A fitted model's guesses for real and hypothetical materials (not calculations)

According to ML-r²SCAN, with HSE06's ε∞, O8Sr3Ta2 (space group C2/c) has a static k value of 11.2.

According to ML-r²SCAN+U and HSE06, NbO8S2Tl (space group P-3) has a static k value of 14.2.

According to ML-PBEsol+U, ordered Si1.5Ge0.5Sb2O7 (space group Fd-3m) has a static k value of 30.1.

At the ML-r²SCAN level, As2BaHg2 (space group I41/amd) shows a static k value of 19.7.

At the ML-r²SCAN+U and HSE06 level, BaF5V (space group P212121) shows a static k value of 8.9.

According to ML-r²SCAN, Li2WO4 (space group P-1) has a static k value of 6.7.

According to ML-r²SCAN and r²SCAN+rVV10, AgBr6KLaNa (space group R3) has a static k value of 7.0.

According to ML-HSE, NbPSe5 (space group Pnma) has a static k value of 8.8.

According to ML-r²SCAN+U and HSE06, Mn2O5Y2 (space group I4/mmm) has a static k value of 31.4.

According to ML-r²SCAN and r²SCAN+rVV10, ordered P2Te1.5Se1.5 (space group Cm) has a static k value of 69.

At the ML-r²SCAN and HSE06 level, InMg2Ni2O12Ta2Tl (space group P21) shows a static k value of 19.6.

According to ML-r²SCAN and HSE06, Ag2Mg2MoO10SiZn2 (space group P-1) has a static k value of 10.1.

At the ML-r²SCAN level, DyFNaO4P (space group C2/c) shows a static k value of 10.6.

At the ML-r²SCAN level, CaS4SbSi (space group P4/nnc) shows a static k value of 17.6.

At the ML-r²SCAN+U and HSE06 level, ordered Sn1.5Si1.5CrO6 (space group Ia-3d) shows a static k value of 20.7.

At the ML-r²SCAN level, As8B48Ni (space group Cm) shows a static k value of 10.0.

At the ML-r²SCAN and r²SCAN+rVV10 level, Al2OSTe (space group Cc) shows a static k value of 8.2.

According to ML-HSE06+D3, CaS3Sn (space group P21/c) has a static k value of 12.3.

According to ML-r²SCAN, Ga2Ge2O7 (space group P43212) has a static k value of 9.2.

According to ML-r²SCAN and r²SCAN+rVV10, Ge2Rb2S5 (space group C2/c) has a static k value of 7.0.

At the ML-r²SCAN+U and HSE06 level, Co11Mg8O36Y4 (space group C2) shows a static k value of 12.7.

According to ML-r²SCAN, CdAg2Ge2WO9 (space group P21) has a static k value of 14.2.

At the ML-r²SCAN level, Fe7O12Zn2 (space group I41/amd) shows a static k value of 16.6.

At the ML-r²SCAN and r²SCAN+rVV10 level, Cs4F12Hf2O (space group P1) shows a static k value of 6.9.

According to ML-PBEsol+U, Ba6Cr3O14 (space group P3) has a static k value of 15.4.

According to ML-r²SCAN, Sr6NdAl7O18 (space group R-3) has a static k value of 11.9.

According to ML-r²SCAN, OSrTeZn (space group P63mc) has a static k value of 10.7.

At the ML-r²SCAN level, O9ScV3 (space group C2/c) shows a static k value of 10.7.

According to ML-r²SCAN, ZnSb2O6 (space group Cc) has a static k value of 12.2.

At the ML-r²SCAN and r²SCAN+rVV10 level, F5V (space group P1) shows a static k value of 6.01.

At the ML-r²SCAN+U, with HSE06's ε∞ level, Fe2Mo3NaS6Te6 (space group P-1) shows a static k value of 13.4.

At the ML-r²SCAN level, FeIn31O48 (space group R-3) shows a static k value of 12.6.